Rb4YCu3O9 [P4/nmm] by ML-DFT (r2SCAN) -> shear modulus 23.5 GPa
ScGa2BiO6 [P-3m1] by ML-DFT (r2SCAN) -> shear modulus 67 GPa
hexagonal Pd$_{9}$In$_{5}$Si$_{7}$ [#174] by ML-DFT (r2SCAN) -> shear modulus 44.3 GPa
Ti7Zn5Co2Mo4 [Immm] by ML-DFT (r2SCAN) -> shear modulus 66 GPa
orthorhombic Hf$_{3}$ThC$_{4}$ [#65] by ML-DFT (r2SCAN) -> shear modulus 148 GPa
trigonal Ga$_{3}$MnNaSi$_{2}$GeN$_{8}$ [#157] by ML-DFT (r2SCAN) -> shear modulus 90 GPa
monoclinic V$_{4}$RbO$_{10}$ [#12] by ML-DFT (r2SCAN) -> shear modulus 31.0 GPa
Pb4CdO5 [I4/m] by ML-r2SCAN+U -> shear modulus 20.9 GPa
Ba2MnScO6 [Fm-3m] by ML-r2SCAN+U -> shear modulus 86 GPa
Y3TaNb2Ge3O18 [P1] by ML-DFT (r2SCAN) -> shear modulus 73 GPa
Ra2TaMoO6 [Fm-3m] by ML-r2SCAN+U -> shear modulus 98 GPa
orthorhombic copper(II) titanate [#62] by ML-r2SCAN+U -> shear modulus 92 GPa
WRe [C2/m] by ML-DFT-PBEsol -> shear modulus 158 GPa
hexagonal SrMo$_{2}$O$_{12}$Sb$_{2}$ [#194] by ML-DFT (r2SCAN) -> shear modulus 28.3 GPa
orthorhombic Ru$_{6}$MgSc$_{5}$ [#71] by ML-DFT (r2SCAN) -> shear modulus 57 GPa
monoclinic Sn$_{2}$MnI$_{6}$ [#12] by ML-r2SCAN+U+rVV10 -> shear modulus 8.4 GPa
monoclinic RhCuMnZr$_{2}$O$_{7}$ [#7] by ML-r2SCAN+U -> shear modulus 54 GPa
orthorhombic InBiSr$_{2}$Te$_{5}$ [#36] by ML-r2SCAN+rVV10 -> shear modulus 17.3 GPa
tetragonal Mo$_{8}$Fe$_{7}$Mn$_{7}$Sr$_{7}$As$_{16}$P$_{14}$ [#119] by ML-DFT (r2SCAN) -> shear modulus 48.0 GPa
triclinic TiSb$_{2}$As$_{2}$PbO$_{12}$ [#2] by ML-DFT (r2SCAN) -> shear modulus 49 GPa
monoclinic Hf$_{11}$ScN$_{16}$ [#12] by ML-DFT (r2SCAN) -> shear modulus 114 GPa
rhombohedral Ga$_{8}$Cu$_{2}$Pd [#146] by ML-DFT (r2SCAN) -> shear modulus 29.0 GPa
rhombohedral Ir$_{9}$Co$_{2}$Ti$_{3}$ [#166] by ML-DFT (r2SCAN) -> shear modulus 153 GPa
Hf2ZrSc8N11 [Pmmn] by ML-DFT (r2SCAN) -> shear modulus 177 GPa
Na5CuO3 [Ibam] by ML-DFT (r2SCAN) -> shear modulus 25.4 GPa
tetragonal AlCoMgO$_{4}$ [#91] by ML-r2SCAN+U -> shear modulus 108 GPa
Tb8Y4Al3Zn3Pt6 [P-3m1] by ML-DFT (r2SCAN) -> shear modulus 33.1 GPa
orthorhombic Ca$_{2}$Na$_{3}$AsO$_{6}$ [#70] by ML-DFT (r2SCAN) -> shear modulus 59 GPa
hexagonal GaTaTiC [#187] by ML-DFT (r2SCAN) -> shear modulus 125 GPa
tetragonal Fe$_{2}$NaF$_{6}$ [#136] by ML-r2SCAN+U -> shear modulus 32.5 GPa
rhombohedral ScSnTe$_{3}$ [#160] by ML-r2SCAN+D4 -> shear modulus 12.5 GPa
tetragonal TlOsHf$_{2}$ [#123] by ML-DFT (r2SCAN) -> shear modulus 54 GPa